Surrogate-model predictions

crystal  method  remark  work of separation (WoS) [J/m²]
ScGe2 (010) deposited on Bi2O2Se (103)  ML-r2SCAN+rVV10  this method failed a lab check: work of separation  1.77
Mg (10-11) deposited on NiO (100)  ML-r2SCAN+rVV10  this method failed a lab check: work of separation  0.89
Ba3SiO5 (112) deposited on Lu2Sn2O7 (110)  ML-r2SCAN+rVV10  -  1.19
Cmcm Fe3Al2Si4(010) on Fm-3m PbF2(111)  ML-r2SCAN+rVV10  this method failed a lab check: work of separation  1.41
CuAl2 (101) deposited on TcP3 (100)  ML-r2SCAN+rVV10  this method failed a lab check: work of separation  2.02
Pbam Ru5Si3(110) on P-6m2 WC(10-11)  ML-r2SCAN+rVV10  -  5.07
Nb3S4 (10-10) deposited on ZnTe (110)  ML-r2SCAN+rVV10  this method failed a lab check: work of separation  0.83
Mo (110) deposited on CaBr2 (110)  ML-r2SCAN+rVV10  this method failed a lab check: work of separation  0.64
Ir (111) deposited on HfTe2 (0001)  ML-r2SCAN+rVV10  -  1.16
Ru (0001) deposited on LiOH (001)  ML-r2SCAN+rVV10  this method failed a lab check: work of separation  0.47
PdSe2 (001) deposited on tetragonal GeO2 (100)  ML-r2SCAN+rVV10  -  0.26
ZnO (10-10) deposited on CaCrO4 (110)  ML-r2SCAN+rVV10  -  0.73
Bi2Ir2O7 (100) deposited on WO3 (001)  ML-r2SCAN+rVV10  this method failed a lab check: work of separation  0.65
CoF2 (100) deposited on HgCdO2 (100)  ML-r2SCAN+rVV10  -  0.83
NiSi2 (111) deposited on Ag (111)  ML-r2SCAN+rVV10  -  2.02
W2C (010) deposited on TbZn (110)  ML-r2SCAN+rVV10  -  3.87
Ca2Ta2O7 (100) deposited on SrMoO4 (001)  ML-r2SCAN+rVV10  -  1.2
PtIn2 (110) deposited on HoTe (100)  ML-r2SCAN+rVV10  -  1.38
Pd5B2 (201) deposited on tetragonal YSi2 (101)  ML-r2SCAN+rVV10  -  3.39
Fm-3m TiC(100) on Pm-3m Mg3NF3(100)  ML-r2SCAN+rVV10  this method failed a lab check: work of separation  2.22
Pd3B (001) deposited on Pt (111)  ML-r2SCAN+rVV10  -  3.6
MoN (10-10) deposited on BaZrO3 (110)  ML-r2SCAN+rVV10  this method failed a lab check: work of separation  1.74
CuAl (10-1) deposited on Sn (110)  ML-r2SCAN+rVV10  -  1.78
PtAl (100) deposited on Ag2O (100)  ML-r2SCAN+rVV10  this method failed a lab check: work of separation  3.17